Al1 Mo3 Se3 (P6_3/m), (Al_Mo + Mo_Al) defect complex, charge: 0
functional: ML-r²SCAN+rVV10
formation energy of a pair of neighbouring anti-site defects: 3.61 eV

(001) Nb4 V1 surface (I4/m)
functional: ML-r²SCAN
E_surf: 2.38 J m-2

Na2 Nb2 S3 Te1 (P3m1), at T = 300 K
functional: ML-r²SCAN
κ_L (isotopically pure): 7.1 W/m·K

La2 Mg1 O4 (Pnma)
functional: ML-r²SCAN, quasi-harmonic to first order
average linear CTE at 300 K (r2SCAN): 8.6 ppm/°C

Cr1 Si3 V12 (Pmmm)
functional: ML-r²SCAN
ħω_p: 2.37 eV

(001) Co2 O14 P4 Ra1 surface (P-1), from the bulk band edges
functional: ML-HSE06
IP: 9.18 eV

Ba4N2IF (R-3m)
functional: ML-r²SCAN+rVV10
electron band mass: 0.60 mₑ

Ni7Cu (Fm-3m)
functional: ML-PBEsol + spin-orbit coupling
electrical resistivity at 300 K: 2.95 uOhm cm

NbB2 on Si(110), with segregated Hf
functional: ML-r²SCAN with HSE06 band edges
remark: this method failed a lab check
electron barrier height: 0.42 eV

S4 Sn3 (P6_3/m)
functional: ML-HSE06
electron band mass: 0.50 mₑ

MgHfO3 (magnesium hafnate) (Pnma), (101) facet, from the bulk band edges
functional: ML-r²SCAN+U
IP: 6.66 eV

P6/mmm CoSn(10-10) on Pmc21 InGaN2(010) [wurtzite (10-10)]
functional: ML-r²SCAN+rVV10
remark: this method failed a lab check
separation work: 2.34 J m-2